Values estimated by a neural network for known or invented materials (not simulated directly):

YMnSn2 in Cmmm, no. 65, (110) slab | ML-r2SCAN | workfunction: 4.0 eV
KTl2In3Se6 in C2/m, no. 12, V(Tl), in the growth environment that most promotes this defect | ML-r²SCAN+rVV10 with HSE06 band edges (remark: further charges may be stable) | formation energy ΔEf with the Fermi level at the center of the bandgap: 0.0 eV
CuBe2(PO4)2 in I4/mmm, no. 139 | ML-r2SCAN | formation energy per atom: -2.3 eV/atom
tetragonal BaO2(001) on top of tetragonal NbO2(100) | ML-r²SCAN+rVV10 with HSE06 band edges | valence band offset Ev(film) − Ev(substrate): -0.9 eV
ZrW2 on top of 4H-SiC(0001) | ML-r²SCAN with HSE06 band edges (remark: this method failed a lab check) | n-type Schottky barrier: 1.1 eV
BeB2C2 in Pbcm, (102) surface | ML-RPBE | RPBE-calculated hydrogen adsorption energy ΔE_H*: -0.5 eV
Mg2SSe in Cm, no. 8, N(Se) | ML-r²SCAN+rVV10 with HSE06 band edges (remark: further charges may be stable) | charge-state transition level (0/−) referenced to the VBM: 1.0 eV
Cd(0001)–monolayer ZrSe2 interface | ML-r²SCAN+rVV10 with HSE06 band edges (remark: this method failed a lab check) | n-type Schottky barrier: 0.2 eV